# Estimates from a network trained on simulations for possibly hypothetical materials

Crystal & Symmetry & Theory & Remark & Result \\
\hline
Zr72B22Fe6 glass & - & ML-r²SCAN & a learned potential made the glass & formation energy per atom (E_form) -0.1 eV/atom \\
GaSb/GaAs0.1875Sb0.8125 on In0.5Al0.5As(001) & - & ML-HSE06 + spin-orbit coupling & this method failed a lab check & barrier height for electrons going from the first layer to the second layer -0.2 eV \\
La5Bi3 & Pnma & ML-r²SCAN+rVV10 & - & formation energy from the elements -1.0 eV/atom \\
lithium metasilicate-structured Li2SiO3(100) covered by RuAl(110) & - & ML-r²SCAN+rVV10 with HSE06 band edges & - & Schottky barrier Φ_n 3.2 eV \\